A fitted model's guesses for materials that may not exist:

According to ML-r²SCAN with HSE06 band edges, a native Zn interstitial in rhombohedral zinc sulfide (R3m) (growth conditions giving the lowest defect formation energy) (remark: further charges may be stable) has a formation energy (E_F = E_g/2) of 2.25 eV.
At the ML-r²SCAN with HSE06 band edges level, a native K interstitial in tetragonal BK3P2 (P4/mbm) (growth conditions giving the lowest defect formation energy) (remark: further charges may be stable) shows a formation energy (E_F = E_g/2) of 0.62 eV.
According to an ML model of the study of a defect (r²SCAN, against HSE06's band edges), Cl substituting for O in monoclinic lutetium niobate (C2/c) (remark: further charges may be stable) has an E_f(defect) at E_F = (E_V + E_C)/2 for the most favorable chemical potentials of 1.40 eV.
At the ML-r²SCAN with HSE06 band edges level, Ge on Al's site in AlGe2As (Pmm2) (in the growth that favours it most) (remark: further charges may be stable) shows a formation energy (E_F = E_g/2) of 0.54 eV.
According to an ML model of the study of a defect (r²SCAN+rVV10, against HSE06's band edges), Nb substituting for W in orthorhombic Se4Tl2W (Pnma) (remark: further charges may be stable) has an E_f(defect) at E_F = (E_V + E_C)/2 for the most favorable chemical potentials of 0.15 eV.
According to ML-r²SCAN with HSE06 band edges, Mn substituting for Mg in tetragonal AgInMg2S4 (I-42m) (growth conditions giving the lowest defect formation energy) (remark: further charges may be stable) has a formation energy (E_F = E_g/2) of -0.09 eV.
According to ML-r²SCAN with HSE06 band edges, Ni substituting for Zr in orthorhombic O9Pb3Ti2Zr (Pmm2) (growth conditions giving the lowest defect formation energy) (remark: further charges may be stable) has a formation energy (E_F = E_g/2) of 0.00 eV.
At the ML-r²SCAN with HSE06 band edges level, an Ag vacancy in tetragonal Ag2BGaO4 (I-4) (growth conditions giving the lowest defect formation energy) (remark: further charges may be stable) shows a formation energy (E_F = E_g/2) of 0.49 eV.
At the ML-r²SCAN+rVV10 with HSE06 band edges level, La on Ca's site in Ca2GaGeN (P21/m) (in the growth that favours it most) (remark: further charges may be stable) shows a formation energy (E_F = E_g/2) of 0.34 eV.
According to ML-r²SCAN+rVV10 with HSE06 band edges, Cl on S's site in MgAl2CS2 (P-3m1) (in the growth that favours it most) (remark: further charges may be stable) has a formation energy (E_F = E_g/2) of 0.06 eV.
At the ML-r²SCAN with HSE06 band edges level, Ti substituting for Gd in monoclinic GdLiO6Si2 (C2/c) (growth conditions giving the lowest defect formation energy) (remark: further charges may be stable) shows a formation energy (E_F = E_g/2) of 0.62 eV.
According to ML-r²SCAN with HSE06 band edges, Ba vacancy in Ba3TiB4PO9 (P63/mmc) (in the growth that favours it most) (remark: further charges may be stable) has a formation energy (E_F = E_g/2) of 0.95 eV.
According to ML-r²SCAN with HSE06 band edges, Sb on Ge's site in BaCu2GeS4 (P3121) (in the growth that favours it most) (remark: further charges may be stable) has a formation energy (E_F = E_g/2) of 1.19 eV.
According to ML-r²SCAN with HSE06 band edges, an O vacancy in monoclinic K4(H2P2O7)2·H2O (C2/c) (growth conditions giving the lowest defect formation energy) (remark: further charges may be stable) has a formation energy (E_F = E_g/2) of 1.51 eV.
According to ML-r²SCAN with HSE06 band edges, Li substituting for Zn in O4Sc2Zn spinel (growth conditions giving the lowest defect formation energy) (remark: further charges may be stable) has a formation energy (E_F = E_g/2) of 0.22 eV.
According to an ML model of the study of a defect (r²SCAN+rVV10, against HSE06's band edges), interstitial H in Bi3SbTe6 (P21/m) (remark: further charges may be stable) has an E_f(defect) at E_F = (E_V + E_C)/2 for the most favorable chemical potentials of 1.28 eV.